{"compound": "Cu6Zn3Sn3Se4S8", "space_group": "Cm, no. 8", "system": "copper-site iridium (Ir_Cu)", "method": "an ML model of the study of a defect (r²SCAN, against HSE06's band edges)", "remark": "further charges may be stable", "formation energy of the defect with the Fermi level at mid-gap, under growth conditions that favour it [eV]": 2.70}
{"compound": "Li3PaGe2Se6", "space_group": "C2/m", "system": "Ru on Ge's site, in the growth that favours it most", "method": "ML-r²SCAN with HSE06 band edges", "remark": "further charges may be stable", "defect formation energy E^f for a mid-gap Fermi level [eV]": 1.14}